Estimates, from a fitted model

ML-estimated band gap [eV]
K2In8Se13 = 2.0
Co3HBr7 = 3.3
BaCe0.62Nd0.38O2.925 = 3.8
Cu0.25Ag0.75AlSe2 = 2.6
Al2SiS = 1.8
Rb3BaCu7S6 = 1.6
NbAs2Pb2O9 = 3.4
Ba2Sm0.8Y0.2TaO6 = 4.4
Ba5(AlSe4)2 = 3.0
K2Mg2O3 = 4.7
N15BrI6 = 2.1
Rb0.2K0.8EuAsSe4 = 1.3
RbSnAsSe5 = 1.6
La2Te7Cu2 = 0.23
K2Sn2Cd3S8 = 2.5
KCdSbSe3 = 1.7
K2SnAg2S4 [P42/mcm, no. 132] = 2.5
Sc7As6O24 = 5.4
Rb2Na2GeO4 = 4.5
Ba0.02O3Sm1.98 [Ia-3, no. 206] = 4.9
CsZr0.85W1.15O6 = 3.7
KTb2RbS4 = 3.7
FeP0.95Ta0.05S = 0.16
Rb3Nb9(TeO8)4 = 3.3
Cs0.1Rb0.9LaSe2 = 3.2
BaHfGe2O7 [C2, no. 5] = 5.2
HfSb2O6 = 3.3
Eu4GaS9Sb = 1.6
In0.64Sb1.36Te0.03 = 0.42
La3InGe0.425Sn0.075S7 = 2.5
Sr6PdO8 = 2.2
Na2ZnGeS4 [Pc, no. 7] = 3.1